Approximate values: calculated results with some random noise added.

In this work, the transition level below conduction band (+1/0) for interstitial H next to interstitial N in wurtzite GaN (P63mc) at the approximate HSE06 hybrid DFT level is about 1.06 eV.
Note that the approximate HSE06 hybrid DFT transition level below conduction band (-2/-3) for a Cl substitutional on S neighboring a Mo monovacancy in 2H-MoS2 (remark: Cl_S–v_Mo(-3) may not be converged) is about 0.03 eV.
For a Ga substitutional on Hf neighboring a Ti substitutional on Hf in ordered Hf0.5Zr0.5O2 (Pc, ordered alloy structure) (remark: the host may rearrange around Ga_Hf–Ti_Hf(+1)), approximate HSE06 hybrid DFT gives the transition level below conduction band (+1/0) as 4.93 eV.
Our approximate HSE06 hybrid DFT estimate of the transition level below conduction band (+1/0) for a Ti substitutional on Mg neighboring a Mg monovacancy in MgO (Fm-3m) is about 6.1 eV.
Q: What is the approximate HSE06 hybrid DFT transition level below conduction band (+2/0) for a F substitutional on O neighboring H in an interstitial position in alpha-quartz SiO2? A: 4.57 eV.
Modelling a vacancy neighboring Li in an interstitial position in diamond-cubic Ge (Fd-3m) (remark: the atom fills the vacancy) with approximate HSE06 hybrid DFT, one finds that the transition level below conduction band (-1/-2) is about 0.58 eV.
The approximate HSE06 hybrid DFT functional places the transition level below conduction band (0/-2) for interstitial H next to interstitial H in HfO2 (Pca21) at about 2.4 eV.
With approximate HSE06 hybrid DFT, the transition level below conduction band (+1/0) for a P substitutional on Si neighboring a vanadium substitutional on Si in 4H-SiC is 1.85 eV.
As for a N substitutional on O neighboring a W substitutional on Hf in ordered Hf0.5Zr0.5O2 (Pc, ordered alloy structure) (remark: a level of N_O–W_Hf may be missing), the transition level below conduction band (+3/+1) with approximate HSE06 hybrid DFT comes out at about 3.65 eV.
The short answer is that the approximate HSE06 hybrid DFT transition level below conduction band (0/-1) for an O monovacancy neighboring an O monovacancy in cuprite (Cu2O) is about -0.2 eV.
Based on approximate HSE06 hybrid DFT, the transition level below conduction band (0/-1) for a B monovacancy in h-BN (P6_3/mmc) (remark: v_B can rearrange into a lower defect) is estimated at about 3.6 eV.
If approximate HSE06 hybrid DFT is used for a Sc substitutional on Ga neighboring a Ga monovacancy in alpha-GaN (remark: Sc_Ga–v_Ga can rearrange into a lower defect), the resulting transition level below conduction band (-1/-2) is 1.63 eV.
The table lists the approximate HSE06 hybrid DFT transition level below conduction band (+2/0) for a Hf substitutional on Al neighboring H in an interstitial position in wurtzite AlN as about 3.0 eV.
Q: What is the approximate HSE06 hybrid DFT transition level below conduction band (+1/0) for a N substitutional on Se neighboring a Re substitutional on W in 2H-WSe2 (remark: at or just beyond a band edge in HSE06)? A: 1.78 eV.
System: a N substitutional on O neighboring a Sc substitutional on Zr in monoclinic ZrO2 (P2_1/c) (remark: N_O–Sc_Zr(+4) may not be converged; the host may rearrange around N_O–Sc_Zr(+3)); functional: approximate HSE06 hybrid DFT; transition level below conduction band (+4/+3): about 3.59 eV.
